Rough figures, taken from calculations and perturbed at random

quartz-type GeO2, substitutional nitrogen on the oxygen sublattice next to a vacancy on the oxygen site
functional: approximate HSE06
remark: N_O–v_O(+2) has rearranged away from the named sites; a lower state of N_O–v_O(+2) may be missing; N_O–v_O(+1) has rearranged away from the named sites
+2/+1 ionization level above the VBM: 0.22 eV

zinc-blende InP [F-43m], nearest-neighbour configuration of the Si-on-In substitution and a single S atom replacing P
functional: approximate HSE06
pair binding energy at total charge +2: -0.79 eV